# Surrogate-model predictions (not simulated directly)

Calculations on I-42d AgGaS2(101) on Pbca HfO2(010) with ML-r2SCAN+rVV10 with HSE06 band edges yield a valence band lineup (film measured from the substrate) of 2.79 eV.